# Approximate values from a learned model (not calculations)

At the ML-DFT-HSE06 level, CoSnAs2 (space group Pmn21) shows an estimated band gap in the presence of spin-orbit coupling of 0.02 eV.
At the ML-DFT-HSE06 level, Sr₈As₃PBr₄ (space group R3̄m) shows an estimated band gap in the presence of spin-orbit coupling of 1.99 eV.
At the ML-DFT-HSE06 level, zinc ultraphosphate (space group P1̄) shows an estimated band gap in the presence of spin-orbit coupling of 7.13 eV.
At the ML-PBE0 level, TaIn₃Sr₃Si₂O₁₄ (space group P321) shows an estimated band gap in the presence of spin-orbit coupling of 5.73 eV.